Surrogate-model predictions

* β-Si3N4, Te at a site normally held by N immediately neighbouring Si occupying one N site: surrogate HSE06 binding energy (positive if they attract) (Si_N(+1) + Te_N(+2) → Si_N–Te_N(+3)) -0.21 eV
* monoclinic ZrO2, substitutional W on the Zr site in the first coordination shell of one Na atom in place of a host Zr atom: surrogate HSE06 binding energy (positive if they attract) (Na_Zr(-1) + W_Zr(+2) + h⁺ → Na_Zr–W_Zr(+2)) 0.73 eV
* diamond, interstitial Cu and the N_i defect on neighbouring sites: ML-estimated HSE06 (remark: shallow levels aren't counted) energy of the 0/-1 transition below the conduction band bottom 0.5 eV
* hafnium(IV) oxide (HfO2) [Pca21], O vacancy next to vanadium in an interstitial position: ML-estimated HSE binding energy E_b (neutral defects, isolated defects minus complex) 1.17 eV
* AlN [P63mc], As interstitial carrying total charge 0, wurtzite: ML-predicted r2SCAN migration barrier 1.22 eV
* β-Ga2O3 [C2/m], Mg on Ga's site next to interstitial Cu: estimated HSE06 pair binding energy at total charge 0 0.67 eV
* 3C-SiC, vacancy on the silicon site beside substitutional arsenic on the carbon sublattice: estimated HSE06 binding energy (positive if they attract) (between neutral defects) 3.93 eV
* 2H-WS2 [P63/mmc], first-neighbour pair formed by an empty W lattice site and substitutional Si on the W site: ML-HSE06 (remark: shallow levels aren't counted) transition level below conduction band (0/-1) 1.26 eV
* GaAs, mobile interstitial Lu, q = +3, zinc-blende: ML-HSE06 hopping barrier for long-range diffusion 1.72 eV
* sapphire (Al2O3), nearest-neighbor pair of a N_i interstitial and Nb replacing an Al atom: ML-estimated HSE06 binding energy evaluated at the conduction band's bottom 0.2 eV
* rutile SnO2, N at an O site beside N at an O site: ML-predicted HSE06 (remark: shallow levels aren't counted) transition level above valence band (+3/+2) 1.4 eV
* 2H-WSe2 [P63/mmc], C on Se's site next to interstitial K: surrogate HSE06 (remark: shallow levels aren't counted) 0/-1 thermodynamic level below the CBM 0.71 eV
* c-Si, Cl on Si's site next to Ta on Si's site: surrogate HSE06 (remark: shallow levels aren't counted) thermodynamic charge transition level (+1/0) from the valence band 0.69 eV
* alpha-quartz SiO2 [P3221], Sr_Si substitution paired with an O interstitial: ML-estimated HSE06 association energy for Sr_Si(+1) + O_i(0) → Sr_Si–O_i(+1) 2.72 eV
* wurtzite GaN, interstitial Li next to interstitial Li: surrogate HSE06 pair binding energy for a Fermi level at the valence band's top -0.29 eV
* h-BN [P63/mmc], one P atom in place of a host B atom paired with the O-on-N substitution at nearest-neighbour distance: estimated HSE06 (remark: shallow levels aren't counted) +1/0 level, VBM-referenced 3.52 eV